Neither calculated nor measured, every value below is a machine-learned model's estimate of what the named method would find. Some random noise has been added.

In ML-estimated r2SCAN, the minimum segregation energy (interface minus semiconductor interior, at the most favourable site) associated with a single Zn atom replacing Si at the boundary between SiGe$_{3}$ (001) and a film of a-Ta$_{0.8}$Zr$_{0.2}$O$_{2.4}$ (remark: an idealized interface; a learned potential made the glass) is -0.09 eV.
The ML-estimated r2SCAN number for the interface segregation energy (lowest-energy interface site minus semiconductor bulk site) of an interface between HfGe and Ge (110) containing substitutional Be (remark: an idealized interface) is -0.4 eV.
With exchange and correlation described by ML-estimated r2SCAN, the best-site segregation energy for interstitial Cr at the interface of Si (111) with an overlayer of Cr (bcc) (remark: an idealized interface) is -2.83 eV.
When Se on a host lattice site in the interfacial region of Sc$_{2}$Pt/Si (001) (remark: an idealized interface) is treated with ML-estimated r2SCAN, the best-site segregation energy (interface minus semiconductor interior) is -3.5 eV.
ML-estimated r2SCAN predicts the interfacial segregation energy for Au$_{2}$Ga (relaxed from COD 1510410) on Si (001) with a single S interstitial at the interface (remark: an idealized interface) to be about -2.1 eV.
What does ML-estimated r2SCAN give for the interface segregation energy (referenced to the dopant inside the semiconductor, negative if the best interface site attracts it) of a-Al$_{2}$Si$_{2}$O$_{7}$ on Ge (001) with the C-on-Ge substitution at the interface (remark: an idealized interface; a learned potential made the glass)? about -0.38 eV.
